Estimates for ideal, clean interfaces

P4/mmm TiAl(101) on R-3 ZnGeO3(0001) / ML-estimated r2SCAN+rVV10 (remark: this method failed a lab check: work of separation) / work of separation per unit area: 1.71 J/m²
Ce(001) on a RhSi(001) (FeSi structure) substrate / ML-estimated r2SCAN+rVV10 (remark: this method has passed no lab check, and failed one on pairs that react) / interface separation energy: 3.06 J/m²
SiO2(001) [I-42d] on top of ScNbO4(11-1) / ML-estimated r2SCAN+rVV10 / work of separation per unit area: 1.92 J/m²
Zr5Al3C(10-10) on top of Cu2GeTe3(010) / ML-estimated r2SCAN+rVV10 / work of separation per unit area: 2.27 J/m²
Pt2B(0001) on top of Ga2Se3(010) / ML-estimated r2SCAN+rVV10 (remark: this method failed a lab check: work of separation) / work of separation per unit area: 1.67 J/m²
PtGe(011) on top of Co2FeAl(111) / ML-estimated r2SCAN+rVV10 / work of separation per unit area: 3.3 J/m²
YB2(10-10) on top of GaP(111)A / ML-estimated r2SCAN+rVV10 (remark: this method failed a lab check: work of separation) / work of separation per unit area: 2.86 J/m²
GaS(0001) on top of MoSe2(0001) / ML-estimated r2SCAN+rVV10 / work of separation per unit area: 0.26 J/m²
CoB(110) on top of NbGa3(001) / ML-estimated r2SCAN+rVV10 / work of separation per unit area: 3.59 J/m²
NbRu(111) on top of ZrTe(10-10) / ML-estimated r2SCAN+rVV10 / work of separation per unit area: 2.16 J/m²
Fd-3m HfW2(100) on Fm-3m Cu(111) / ML-estimated r2SCAN+rVV10 / work of separation per unit area: 3.84 J/m²
Pt2Si(101) on top of WSi2(110) / ML-estimated r2SCAN+rVV10 / work of separation per unit area: 3.52 J/m²
Pt3Te4(0001) on top of Hf2Si(101) / ML-estimated r2SCAN+rVV10 / work of separation per unit area: 1.66 J/m²
CoAl(100) on top of Ti2InN(0001) / ML-estimated r2SCAN+rVV10 / work of separation per unit area: 5.7 J/m²
Ti2C(100) on top of LaCd(100) / ML-estimated r2SCAN+rVV10 / work of separation per unit area: 2.03 J/m²
Ta3Al2C(100) on top of GeAsSe(001) / ML-estimated r2SCAN+rVV10 (remark: this method failed a lab check: work of separation) / work of separation per unit area: 1.77 J/m²
Pm-3m MgPd(100) on P63/mmc Ho(0001) / ML-estimated r2SCAN+rVV10 / work of separation per unit area: 3.54 J/m²
I4/mmm HfH2(101) on P6/mmm BaAg5(10-10) / ML-estimated r2SCAN+rVV10 / work of separation per unit area: 1.58 J/m²
Pt3Sn(111) on a Mo-terminated MoB2(0001) (rhombohedral MoB2 structure) substrate / ML-estimated r2SCAN+rVV10 (remark: this method has passed no lab check, and failed one on pairs that react) / interface separation energy: 4.15 J/m²
FeAl6(100) on top of TiSi(110) / ML-estimated r2SCAN+rVV10 / work of separation per unit area: 2.4 J/m²
Li(110) on top of Hf3AlN(021) / ML-estimated r2SCAN+rVV10 / work of separation per unit area: 1.98 J/m²
Pt2Si(101) on top of cubic BN(110) / ML-estimated r2SCAN+rVV10 (remark: this method failed a lab check: work of separation) / work of separation per unit area: 1.41 J/m²
Mo3Al2C(100) on top of ferroelectric orthorhombic HfO2(100) / ML-estimated r2SCAN+rVV10 (remark: this method failed a lab check: work of separation) / work of separation per unit area: 2.29 J/m²
Pd(111) on top of Ti(10-11) / ML-estimated r2SCAN+rVV10 / work of separation per unit area: 5.51 J/m²
YSi(010) on top of Mn2Au(001) / ML-estimated r2SCAN+rVV10 / work of separation per unit area: 2.29 J/m²
TaRu(101) on top of Pd(100) / ML-estimated r2SCAN+rVV10 / work of separation per unit area: 4.95 J/m²
TaTe4(100) on top of ThNiSn(110) / ML-estimated r2SCAN+rVV10 (remark: this method failed a lab check: work of separation) / work of separation per unit area: 1.25 J/m²
HfB2(11-20) on top of Au(110) / ML-estimated r2SCAN+rVV10 / work of separation per unit area: 3.19 J/m²
TiAl3(001) on top of YRh2(111) / ML-estimated r2SCAN+rVV10 / work of separation per unit area: 3.51 J/m²
Nb3Au(100) on top of Rb2CaH4(001) / ML-estimated r2SCAN+rVV10 (remark: this method failed a lab check: work of separation) / work of separation per unit area: 0.87 J/m²
Re(0001) on top of CsHgF3(110) / ML-estimated r2SCAN+rVV10 (remark: this method failed a lab check: work of separation) / work of separation per unit area: 1.61 J/m²
Nb3Au(110) on top of BiAlO3(11-20) / ML-estimated r2SCAN+rVV10 (remark: this method failed a lab check: work of separation) / work of separation per unit area: 4.17 J/m²